- Ba2NbN3 (C2/c), Mg-for-N substitution: ML-HSE06 (remark: further charges may be stable) charge-state transition level (0/−) referenced to the VBM 2.37 eV
- orthorhombic Ru2Si3, Be-for-Si substitution: ML-r²SCAN with HSE06 band edges (remark: further charges may be stable) charge-state transition level (0/−) referenced to the VBM 0.04 eV
- SrSc2Se4 (Pnma), Li on Sr's site: ML-r²SCAN with HSE06 band edges (remark: further charges may be stable) charge-state transition level (0/−) referenced to the VBM 0.01 eV
- Sb2Te3 (R-3m), Ge-for-Sb substitution: ML-DD-RSH-CAM (remark: further charges may be stable) charge-state transition level (0/−) referenced to the VBM 0.00 eV
- As2S3 (C2/m), Cr-for-As substitution: ML-HSE06 (remark: further charges may be stable) charge-state transition level (0/−) referenced to the VBM 1.01 eV
- LiMnAlH6 (P2_1/c), vacant Li site: ML-r²SCAN with HSE06 band edges (remark: further charges may be stable) charge-state transition level (0/−) referenced to the VBM 0.84 eV
- ScIn3N4 (Cm), In vacancy: ML-HSE06 (remark: further charges may be stable) charge-state transition level (0/−) referenced to the VBM 1.40 eV
- SrBi2O6 (P-31m), Li on Sr's site: ML-DD-RSH-CAM (remark: further charges may be stable) charge-state transition level (0/−) referenced to the VBM 2.23 eV
- LaNbO4 (P21/c), interstitial Nb: ML-r²SCAN with HSE06 band edges (remark: further charges may be stable) charge-state transition level (0/−) referenced to the VBM 4.29 eV
- Sr2RhTaO6 (I4/m), Zr-for-Rh substitution: ML-r²SCAN with HSE06 band edges (remark: further charges may be stable) charge-state transition level (0/−) referenced to the VBM 2.92 eV
- Sr3GeO (Pnma), Li-for-Sr substitution: ML-r²SCAN+rVV10 with HSE06 band edges (remark: further charges may be stable) charge-state transition level (0/−) referenced to the VBM 0.00 eV
- Ti3ZrO8 (P-1), Al-for-Zr substitution: ML-DD-RSH-CAM (remark: further charges may be stable) charge-state transition level (0/−) referenced to the VBM 1.48 eV